Estimates for ideal, clean interfaces

Q: What does ML-r²SCAN+rVV10 give for Fm-3m K2Te(110) on I4/mmm Sr4As2O(001)?
A: The work of separation is 0.43 J/m².

Task: estimate the ML-r²SCAN+rVV10 result for BaSrTi2O6(100) [perovskite (110)] on AlAs(110).
Answer: work of separation 1.61 J/m²